According to ML-DFT-r2SCAN, tetragonal Hf3Ti6Cu5Mo3Pd4 (space group #107) has a minimum reflectance of the dip of 53.4 %.
According to ML-r2SCAN+U shifted to the HSE06 gap, monoclinic Li2VF6 (space group #12) has a long-wavelength refractive index of 1.573.
At the ML-r2SCAN with HSE06 band edges level, an yttrium vacancy in orthorhombic Y3AlO6 (space group #36) (remark: further charges may be stable) shows a donor ionization energy (+/0) of 5.08 eV.
According to ML-DFT-r2SCAN, monoclinic Li2Sc3Al3Ga2Rh2 (space group #6) has a C44 of 71.1 GPa.
At the ML-DFT-r2SCAN level, trigonal Tl3Cd2SnF9 (space group #164) shows a D_calc of 6.96 g cm⁻³.
According to ML-r2SCAN+U shifted to the HSE06 gap, Ca3VO4 (space group P2/c) has a real part of the refractive index for E ∥ c at 589 nm of 1.98.
At the ML-DFT-r2SCAN level, orthorhombic Hf3Zr6O (space group #36) shows an electronic DOS g(EF) of 0.571 per eV per atom.
According to ML-r2SCAN shifted to the HSE06 gap, triclinic Cu2Pd3O8 (space group #2) has a long-wavelength refractive index of 3.02.